Estimates for ideal, clean interfaces

compound, theory, remark, result
Pm-3m HoMg(100) on F-43m AlAs(110), ML-predicted r2SCAN+rVV10, this method failed a lab check: work of separation, ideal work of separation (W_sep) 2.18 J m-2
Pd (111) bonded to B-ended aluminium diboride-type YB2 (0001), ML-predicted r2SCAN+rVV10, "this method has passed no lab check, and failed one on pairs that react", separation work 4.94 J m-2
orthorhombic PdSi (101)/D0a Cu3Al (021) junction, ML-predicted r2SCAN+rVV10, -, ideal work of separation (W_sep) 2.88 J m-2
cubic KZnF3 (100)/orthorhombic RbO (011) junction, ML-predicted r2SCAN+rVV10, -, ideal work of separation (W_sep) 0.39 J m-2
bcc Cr (100)/cubic InSb (100) junction, ML-predicted r2SCAN+rVV10, this method failed a lab check: work of separation, ideal work of separation (W_sep) 1.99 J m-2
orthorhombic RuB2 (110)/zinc-blende AgI (110) junction, ML-predicted r2SCAN+rVV10, this method failed a lab check: work of separation, ideal work of separation (W_sep) 1.01 J m-2
monoclinic TaAs2 (10-1)/B1 NaH (100) junction, ML-predicted r2SCAN+rVV10, this method failed a lab check: work of separation, ideal work of separation (W_sep) 0.39 J m-2
P63/mmc Hf(0001) on Pm-3m BaSnO3(110), ML-predicted r2SCAN+rVV10, this method failed a lab check: work of separation, ideal work of separation (W_sep) 4.02 J m-2
hexagonal V2AlC (0001)/hexagonal GaN (11-20) junction, ML-predicted r2SCAN+rVV10, this method failed a lab check: work of separation, ideal work of separation (W_sep) 3.55 J m-2
cubic Pd3Sn (110)/rutile-type IrO2 (100) junction, ML-predicted r2SCAN+rVV10, -, ideal work of separation (W_sep) 2.15 J m-2
Ca (111) bonded to molybdenum disilicide-type MoSi2 (101), ML-predicted r2SCAN+rVV10, "this method has passed no lab check, and failed one on pairs that react", separation work 2.35 J m-2
tetragonal ZnCN2 (110)/scheelite-type CaWO4 (101) junction, ML-predicted r2SCAN+rVV10, -, ideal work of separation (W_sep) 0.99 J m-2
cubic LaPt2 (110)/orthorhombic AlGaN2 (100) [wurtzite (11-20)] junction, ML-predicted r2SCAN+rVV10, this method failed a lab check: work of separation, ideal work of separation (W_sep) 2.15 J m-2
Cu3Au (111) bonded to anti-CdI2-type Ta2C (01−11), ML-predicted r2SCAN+rVV10, "this method has passed no lab check, and failed one on pairs that react", separation work 3.13 J m-2
P63/mmc NiSb(10-10) on P63/mmc Ti3SiC2(0001), ML-predicted r2SCAN+rVV10, -, ideal work of separation (W_sep) 3.06 J m-2
face-centered cubic Al (111)/rhombohedral Ga3PO7 (11-20) junction, ML-predicted r2SCAN+rVV10, this method failed a lab check: work of separation, ideal work of separation (W_sep) 2.44 J m-2
hexagonal Ho (10-10)/orthorhombic Ir3Si4 (100) junction, ML-predicted r2SCAN+rVV10, -, ideal work of separation (W_sep) 4.17 J m-2
rhombohedral CuFeO2 (01-12)/SnSe (010) [Cmcm] junction, ML-predicted r2SCAN+rVV10, -, ideal work of separation (W_sep) 0.65 J m-2
oP10-CrB4 (001)/B2 LiTl (110) junction, ML-predicted r2SCAN+rVV10, -, ideal work of separation (W_sep) 1.87 J m-2
fcc Cu (111)/orthorhombic CsO (010) junction, ML-predicted r2SCAN+rVV10, this method failed a lab check: work of separation, ideal work of separation (W_sep) 0.64 J m-2
Fm-3m Pb(111) on P63/mmc Tl(10-11), ML-predicted r2SCAN+rVV10, -, ideal work of separation (W_sep) 0.97 J m-2
cubic LaSn3 (111)/orthorhombic InI (010) junction, ML-predicted r2SCAN+rVV10, this method failed a lab check: work of separation, ideal work of separation (W_sep) 0.55 J m-2
tetragonal MnIr (112)/cubic Fe4N (110) junction, ML-predicted r2SCAN+rVV10, -, ideal work of separation (W_sep) 5.24 J m-2
tetragonal Ti3Ge (101)/cubic BaMoO3 (111) junction, ML-predicted r2SCAN+rVV10, -, ideal work of separation (W_sep) 3.26 J m-2
cubic Ir (110)/orthorhombic TiP2S6 (100) junction, ML-predicted r2SCAN+rVV10, this method failed a lab check: work of separation, ideal work of separation (W_sep) 1.81 J m-2
D03 LaMg3 (110)/antifluorite Ir2P (110) junction, ML-predicted r2SCAN+rVV10, -, ideal work of separation (W_sep) 3.48 J m-2
P213 PtAl(111) on P42/mbc PdSe(100), ML-predicted r2SCAN+rVV10, this method failed a lab check: work of separation, ideal work of separation (W_sep) 2.31 J m-2
CsCl-type TiRe (100)/cubic K2PtCl6 (100) junction, ML-predicted r2SCAN+rVV10, this method failed a lab check: work of separation, ideal work of separation (W_sep) 0.93 J m-2
cubic RbHgF3 (110)/orthorhombic SrHfO3 (001) junction, ML-predicted r2SCAN+rVV10, -, ideal work of separation (W_sep) 1.86 J m-2
cubic BaS (100)/orthorhombic SiS2 (010) junction, ML-predicted r2SCAN+rVV10, -, ideal work of separation (W_sep) 0.23 J m-2
monoclinic Ni3Sn4 (100)/hexagonal MnAs (10-10) junction, ML-predicted r2SCAN+rVV10, -, ideal work of separation (W_sep) 2.07 J m-2
Fddd TiSi2(010) on P42/mnm V8N(100), ML-predicted r2SCAN+rVV10, -, ideal work of separation (W_sep) 4.46 J m-2